{"formula": "Au2 Ba1 S2", "sg": "I4_1/amd", "case": "(103) facet", "xc": "ML-DFT (r2SCAN)", "ionization energy [eV]": 4.91}
{"formula": "Mg2MnAl6Ga6O19", "sg": "C2/c", "xc": "ML-hybrid DFT (HSE06)", "predicted band gap [eV]": 2.78}
{"formula": "SrZnMnSe3", "sg": "P4/mmm", "xc": "ML-DFT (r2SCAN)", "electronic permittivity by r2SCAN": 6.55}
{"formula": "Ag5 Ca3 Mg5 Sc5 Te2", "sg": "P3m1", "xc": "ML-DFT (r2SCAN)", "shear modulus [GPa]": 21.5}
{"formula": "Ag1 Cu1 Fe2 Ga2 Mn2 O9", "sg": "P-6m2", "xc": "ML-hybrid DFT (HSE06)", "predicted band gap [eV]": 1.62}
{"formula": "Ag1 As1 Ba2 S1", "sg": "Pc", "case": "(010) facet", "xc": "ML-r2SCAN+rVV10", "ionization energy [eV]": 3.26}
{"formula": "MgS–Al0.5Ga0.5As heterointerface, pseudomorphic on GaAs(001)", "xc": "ML-HSE06+SOC", "remark": "this method failed a lab check", "hole barrier from the first layer into the second [eV]": -2.31}
{"formula": "Na16SrCa7O32", "sg": "Pm", "xc": "ML-DFT (r2SCAN)", "remark": "without LO-TO splitting", "top optical phonon [cm-1]": 961}
{"formula": "In0.1875Ga0.8125As0.25Sb0.75/AlAs0.5Sb0.5 on InP0.5625Sb0.4375(110)", "xc": "ML-HSE06+SOC", "remark": "this method failed a lab check", "electron barrier from the first layer into the second [eV]": 0.61}
{"formula": "La2SiO4", "sg": "P1", "xc": "ML-DFT (r2SCAN)", "hole mass [m_e]": 1.92}
{"formula": "CaAu5 on an AlN (000-1) substrate", "xc": "ML-DFT (r2SCAN)", "interface energy [J/m²]": 1.12}
{"formula": "Ca1 Ga3 Rh2", "sg": "P4/mmm", "xc": "ML-DFT (r2SCAN)", "phonon-limited resistivity at 300 K [μΩ cm]": 22.4}